Learned estimates of DFT results for materials that may not exist (not simulated directly):

- (0 0 1) Cs3GaS3 surface (space group C2/m, No. 12), from the bulk band edges: ML-HSE06 IP 4.34 eV
- VN(100)/single-layer MoS2 contact: ML-r2SCAN+rVV10 with HSE06 band edges (remark: this method failed a lab check) Schottky barrier to the conduction band 0.22 eV
- Ca0.5Pb0.5ZrO3/YLuO3 grown on LaScO3(001): an ML model of a dielectric-dependent hybrid with spin–orbit coupling (remark: this method failed a lab check) conduction band step from the first layer to the second layer 1.46 eV
- Ba2SrZnTe3Mo3 (space group P-3c1, No. 165): ML-r2SCAN+rVV10 Drude plasma energy ħΩ_p 1.76 eV
- In2AsP(001) covered by Zr2Ga: ML-r2SCAN interface energy per unit area -0.67 J m-2
- SbZr on amorphous Al2O3 with 2 O/nm² between them: ML-r2SCAN (remark: a learned potential made the glass) work of adhesion Wad for rigid separation 1.96 J m-2
- face-centered cubic Au, Ir at infinite dilution: ML-r2SCAN enthalpy of dissolution of the solute from its elemental form 1.30 eV
- (0 1 0) La2Ir3Al9 surface (space group C2/c, No. 15): ML-r2SCAN work function φ 3.46 eV
- RuB2 on β-Ga2O3(010): ML-r2SCAN interface energy per unit area 1.67 J m-2
- Ni4Ge3Sb6Se3 (space group R-3): ML-r2SCAN+rVV10 estimated VBM–CBM gap 0.00 eV
- (1 0 -1) Ni2Sc2Ge2O9 surface (space group P2_1, No. 4): ML-r2SCAN+U IP 6.35 eV
- BaSrScCoAsO3 (space group P-1): ML-HSE06 estimated VBM–CBM gap 1.39 eV
- non-crystalline Ge18.6Sr10Ta5.6Al3O57.2N5.7: ML-r2SCAN (remark: a learned potential made the glass) estimated E_gap (incl. tail states) 3.40 eV
- Hf2Tl4Mo2S11 (space group P-1, No. 2), sulfur vacancy: ML-HSE06 (remark: further charges may be stable) (+/0) defect level above the top of the valence band 1.04 eV
- Y3Al2Zn2 (space group Immm, No. 71): ML-r2SCAN+rVV10 elastic shear modulus 46.9 GPa
- NiH13C8N3O11 (space group P63): ML-HSE06 estimated VBM–CBM gap 4.53 eV
- C16H13NO6W (space group P-1, No. 2): ML-r2SCAN+rVV10 estimated VBM–CBM gap 2.46 eV
- Cr2Ni6Pt (space group Pm): ML-r2SCAN formation energy -0.01 eV atom⁻¹
- AcLa3As4O16 (space group P2_1, No. 4): ML-r2SCAN+rVV10, averaged at 300 K avg. mh* 8.2 m_0
- ZnO(0001) covered by ZnPd: ML-r2SCAN with HSE06 band edges (remark: this method failed a lab check) Schottky barrier to the conduction band 0.14 eV
- SrVFe2Pb3F16 (space group P21/c): ML-r2SCAN+U formation energy -2.92 eV atom⁻¹
- (1 1 -1) ScS surface (space group Pm, No. 6): an ML model of the study of adsorption in HSE06 (starting from r2SCAN+rVV10's structures) energy of oxygen adsorption with the Heyd–Scuseria–Ernzerhof (HSE06) functional -2.83 eV
- c-BN(110) grown on FeP2(101): ML-r2SCAN+rVV10 (remark: this method failed a lab check) ideal work of separation 1.35 J m-2
- AgNbMoS4 (space group Cmcm, No. 63), for T = 300 K: ML-r2SCAN isotope-pure lattice thermal conductivity (LTC) 5.2 W/(m·K)